ML-r2SCAN+U and HSE06 predicts that MnTlF4 in P21/c has a static εr of 13.4. ML-r2SCAN+U and HSE06 predicts that WNdMg2O6 in P21/c has a static εr of 23.2. ML-r²SCAN gives C2H6ClN3OS in P21/c a static εr of 4.96. ML-r²SCAN predicts that Ag3SbSeO3 in R3c has a static εr of 10.8.